Estimated by a model fitted to DFT

{"formula": "monoclinic HfO2", "case": "defect pair of interstitial vanadium and O-site P", "xc": "ML-estimated HSE06", "binding energy (energy released on pairing) for P(O)^+ + vanadium(i)^3+ → (P(O)-vanadium(i))^4+ [eV]": 0.4}
{"formula": "4H-SiC", "case": "B in place of one Si atom next to a Cr atom occupying a Si site", "xc": "ML-predicted HSE06", "binding energy (positive if they attract) (Fermi level at mid-gap) [eV]": 0.13}
{"formula": "cubic BAs", "sg": "F-43m", "case": "nearest-neighbor pair of an extra, interstitial K atom and F at an As site", "xc": "estimated HSE06", "pair binding energy for a Fermi level at the valence band's top [eV]": -0.15}
{"formula": "germanium", "case": "Bi substituting for Ge and an interstitial Cr atom side by side", "xc": "ML-HSE06", "binding energy (positive if they attract) (Bi_Ge(+1) + Cr_i(0) + e⁻ → Bi_Ge–Cr_i(0)) [eV]": 0.21}